Learned estimates of DFT results for known or invented materials (not simulated directly):

1. amorphous Ti78P13Y9 oxide: ML-r²SCAN (remark: a learned potential made the glass) static dielectric constant 23
2. amorphous (Al₂O₃)₀.₇₂₈(HfO₂)₀.₁₄(SiO₂)₀.₁₀₅(Y₂O₃)₀.₀₂₆: ML-r²SCAN (remark: a learned potential made the glass) static dielectric constant 9